Surrogate-model predictions

formula  functional  remark  work of separation W_sep [J/m^2]
orthorhombic IrSi(101)/cubic Ar(111) junction  estimated r2SCAN+rVV10  this method failed a lab check: work of separation  0.21
hexagonal Ti5Si3(0001)/cubic TiRe(100) junction  estimated r2SCAN+rVV10  -  5.22
tetragonal NbAs(001)/tetragonal CoPt(001) junction  estimated r2SCAN+rVV10  -  4.57
cubic Cu3Au(111)/cubic ScNiBi(100) junction  estimated r2SCAN+rVV10  this method failed a lab check: work of separation  2.11
orthorhombic PtSi(101)/orthorhombic Pt2Ge3(001) junction  estimated r2SCAN+rVV10  -  2.39
cubic RhSi(111)/cubic Ca(111) junction  estimated r2SCAN+rVV10  -  3.06
orthorhombic ZrSi2(010)/hexagonal NbSe2(0001) junction  estimated r2SCAN+rVV10  -  2.21
Re(0001) on PbWO4(001) (scheelite structure)  estimated r2SCAN+rVV10  this method failed a lab check: a work of adhesion's change between two substrates  1.03
Pmmn RuB2(110) on I4/mmm TiAl3(001)  estimated r2SCAN+rVV10  -  4.39
cubic Nb3Pt(111)/cubic ZrO2(111) junction  estimated r2SCAN+rVV10  this method failed a lab check: work of separation  2.15
hexagonal Ta2AlC(0001)/hexagonal TaSi2(0001) junction  estimated r2SCAN+rVV10  -  5.29
Pm-3m RbCaF3(110) on F-43m SiGe(110)  estimated r2SCAN+rVV10  -  0.96
hexagonal Pd2Ge(10-10)/orthorhombic NaMgF3(101) junction  estimated r2SCAN+rVV10  this method failed a lab check: work of separation  0.54
Cmcm ZrSi2(010) on C2221 Y3TaO7(010)  estimated r2SCAN+rVV10  this method failed a lab check: work of separation  1.48
Ag(001)/PbO(001) interface  estimated r2SCAN+rVV10  this method failed a lab check: a work of adhesion's change between two substrates  0.7
orthorhombic CrB(111)/trigonal Ti2O(0001) junction  estimated r2SCAN+rVV10  -  5.42
monoclinic TaS3(10-2)/hexagonal TiSe(10-10) junction  estimated r2SCAN+rVV10  -  0.88
P213 CoSi(100) on I41/amd YSi2(001)  estimated r2SCAN+rVV10  -  2.59
P-4m2 Ga2AsP(001) [zincblende (100)] on P-3m1 BaMg2As2(0001)  estimated r2SCAN+rVV10  -  1.11
cubic Rh(100)/W(110) [Im-3m] junction  estimated r2SCAN+rVV10  -  6.57
orthorhombic VB(111)/tetragonal Co2B(211) junction  estimated r2SCAN+rVV10  -  5.53
orthorhombic ZrPtGe(101)/orthorhombic HfSi(110) junction  estimated r2SCAN+rVV10  -  3.13
tetragonal Ni3P(110)/orthorhombic NiB(010) junction  estimated r2SCAN+rVV10  -  3.65
Fm-3m TiC(100) on Fd-3m Ti2C(100)  estimated r2SCAN+rVV10  -  4.59